Surrogate-model predictions for real and hypothetical materials.

ML-DFT-HSE06 run on amorphous Al–Ga–O–N (23.5 at.% Al, 18.5 at.% Ga, 48.2 at.% O and 9.9 at.% N) (remark: a learned potential made the glass) finished: predicted band gap (tail states included) = 3.80 eV
ML-DFT-r2SCAN run on (10-17)-oriented rhombohedral PdSi9 surface [R-3m] finished: adsorption energy E_ads of N at the r2SCAN level = -0.69 eV
ML-r²SCAN+rVV10 run on amorphous Ga14Se44S42 (remark: a learned potential made the glass) finished: volumetric mass density = 3.47 g/cm³
ML-r²SCAN+rVV10 run on bilayer PbBi2S4 (remark: this method failed a lab check) finished: W_sep = 0.280 J/m2